{"compound": "Ga2PO5H", "space_group": "No. 58", "method": "ML-r2SCAN+U and HSE06", "strongest infrared line's intensity [km/mol]": 1043}
{"compound": "ZnGe2", "space_group": "No. 164", "method": "ML-r2SCAN+D4", "magnetic moment [μB per atom]": 0.00}
{"compound": "AgNiCu4In5Be", "space_group": "No. 123", "method": "ML-r2SCAN", "absorption of a small sphere in water (400 to 700 nm) [μm²/μm³]": 12}
{"compound": "Al7BN8", "space_group": "No. 8", "system": "interstitial sodium atom (Na_{i})", "method": "ML-r2SCAN, against HSE06's band edges", "defect's deepest level, from the nearer band edge [eV]": 0.9}
{"compound": "Y2TiIr3Si4", "space_group": "P-4m2", "method": "ML-r2SCAN", "width of hyperbolic range [eV]": 0.00}
{"compound": "Er2O3Al4", "space_group": "No. 14", "method": "ML-r2SCAN", "density [g/cm³]": 5.9}
{"compound": "MnCa2TeO6", "space_group": "No. 44", "method": "ML-r2SCAN+U and HSE06", "reflectance below the gap": 0.10}
{"compound": "BaYF5", "space_group": "P21", "method": "ML-r2SCAN", "largest shear thickness coupling k2 [%]": 8}
{"compound": "Sr2BaPN", "space_group": "No. 14", "method": "ML-r2SCAN + spin-orbit coupling", "r2SCAN gap with the coupling [eV]": 1.1}
{"compound": "Ag2YGa", "space_group": "No. 38", "method": "ML-r2SCAN", "plasmonic quality −ε1/ε2 at 633 nm": 0.3}
{"compound": "Mg2MnWN4", "space_group": "Pmn21", "method": "ML-r2SCAN shifted to the HSE06 gap", "refractive index at 589 nm (along c)": 2.4}
{"compound": "Ti3Al2Fe2Co6B4", "space_group": "P4/mbm", "method": "ML-r2SCAN", "density [g/cm³]": 6.9}